These calculated values have been blurred a little, so none is exact

## ordered Hf₀.₅Zr₀.₅O₂ (space group Pc, no. 7), defect pair of a Sr dopant on a Hf site and an O-site vacancy (SrHf–VO), an ordered alloy
approximate HSE06 hybrid DFT results
transition level above valence band (-2/-4): 5.37 eV